Machine-learning estimates, not calculations

With ML-predicted r2SCAN+rVV10, we obtain for Fm-3m CaO(100) on P4/nmm LaOF(100) a work of separation of 0.72 J/m².

Calculations on the orthorhombic MgTe2O5(110)/cubic GeTe(110) interface with ML-predicted r2SCAN+rVV10 yield a work of separation of 0.39 J/m².

With ML-predicted r2SCAN+rVV10, we obtain for the cubic ThRh3(100)/rhombohedral AlF3(10-14) interface (remark: this method failed a lab check: work of separation) a work of separation of 0.85 J/m².

With ML-predicted r2SCAN+rVV10, we obtain for the cubic LaMg3(111)/tetragonal MnIr(101) interface a work of separation of 2.95 J/m².